Machine-learning estimates for possibly hypothetical materials:

According to ML-r2SCAN+U, MgMn13Zn2GaO18 in P4122 has an electron band mass of 0.36 m0. According to ML-r²SCAN, Zn5OSe4 in I-4m2 has a static ε$_{r}$ of 10.8. According to ML-r2SCAN+D3, a-Se$_{58}$Sb$_{24}$Si$_{10}$Ge$_{8}$ (remark: a learned potential made the glass) has a formation energy of -0.22 eV per atom. At the ML-r2SCAN+U level, VBe$_{2}$LiF$_{8}$ in R$\bar{3}$ shows an effective mass of a hole (m*$_{h}$) of 29.2 m0. At the ML-r2SCAN+rVV10 with HSE06 band edges level, the orthorhombic InGaN$_{2}$(010) [wurtzite (10-10)]/orthorhombic Ta$_{3}$N$_{5}$(110) heterointerface shows a valence band offset E$_{v}$(film) − E$_{v}$(substrate) of -0.17 eV. According to an ML model of a dielectric-dependent hybrid with spin–orbit coupling, PbSnO3/NaSbO3 on AgNbO3(001) (remark: this method failed a lab check) has a valence band offset E$_{v}$(first layer) − E$_{v}$(second layer) of 1.27 eV. According to ML-r2SCAN+U+rVV10, Mn$_{4}$Sr$_{7}$O$_{13}$ in Cmcm has an enthalpy of formation of -2.76 eV per atom. At the ML-r²SCAN level, a-SiO$_{2}$-Ta$_{2}$O$_{5}$-Y$_{2}$O$_{3}$ (16.3 mol% Ta$_{2}$O$_{5}$ and 14.4 mol% Y$_{2}$O$_{3}$, balance SiO$_{2}$) (remark: a learned potential made the glass) shows a predicted E$_{g}$ (with band tails) of 4.07 eV.